# Machine-learning estimates for possibly hypothetical materials (not first-principles results)

SrCd in P6_3/mmc was studied in ML-r²SCAN+rVV10, where its predicted energy band gap equals 0.00 eV.
LaY2O4HSe in R-3m was studied in ML-r²SCAN+rVV10, where its predicted energy band gap equals 2.50 eV.